Estimates, from a fitted model

Columns: ML-estimated E_g [electron volts]; ML-estimated point of fusion [K]; ML-estimated room-temperature thermal conductivity [W/(m K)]; ML-estimated energy of formation [eV/at.]; ML-estimated bulk modulus [GPa]
Sn0.31O4F2.69: 3.06 279 1.54 -0.60 11
Tl0.85Cu0.15SbP2S6: 1.83 755 0.82 -0.35 20
Tm0.2Nd9.8Se14O: 1.95 1822 1.04 -2.3 73
Sb2Se0.4O6W0.6: 2.88 1119 1.89 -1.6 58
V4SiS8: 0.47 1634 2.15 -1.1 90
SrTi2ZnN4: 1.74 1804 5.2 -1.3 130
Nd0.54Ga6.46AlO12: 5.10 1782 4.01 -2.5 180
CoHgGe0.75Si0.25S4 (Ama2, no. 40): 2.04 1086 0.93 -0.47 47
YTaS2O6: 3.97 1345 2.13 -2.5 72
Cu(PS3)2: 1.95 721 2.86 -0.25 21
Zn2WSeO7: 4.37 1105 1.55 -1.7 49
Tl3AsO3: 2.22 678 0.77 -1.0 26
CsDyTe2: 2.31 1600 1.18 -1.6 29
K2.97Cs0.03Sb: 1.10 1055 1.04 -0.48 14
LiNb0.32Ta0.68O3: 4.08 1654 3.44 -2.9 130
Al0.7In0.3N: 3.69 2210 19.8 -1.1 180
ZnCuO2: 1.86 1568 6.4 -1.3 130
Ag3HgSbSe4: 1.28 807 0.199 -0.19 34
Ga1.6B0.4O3: 5.11 1692 4.88 -2.3 160
AsInGeSe: 0.81 1002 4.52 -0.34 36
In2AsTe2 (C2/m, no. 12): 0.70 972 1.17 -0.36 34
ReLi5C5BClO4: 3.35 1035 2.62 -1.3 37
CuPbS0.82SbSe2.18 (Pmn2_1, no. 31): 1.00 821 0.53 -0.35 34
ZnTe1.96Se0.04 (Pmn2_1, no. 31): 1.11 1010 1.49 -0.36 40
TbCu0.4S0.1O1.9: 2.54 1849 2.16 -3.1 140
Cs2TeCl2F4: 3.86 709 0.52 -2.2 13
LiMg2S4: 2.77 1074 2.19 -1.3 47
Ge0.25Si0.75S2: 3.51 1176 3.46 -0.74 24
SrGa6AgB3S15: 3.06 1131 0.98 -0.9 42
Sb2Se0.84S2.16: 1.44 813 0.98 -0.28 28
C5Cl5O: 3.01 434 1.70 -0.20 9
Fe3Co3Si2Mo9O28: 1.04 1488 3.98 -2.0 160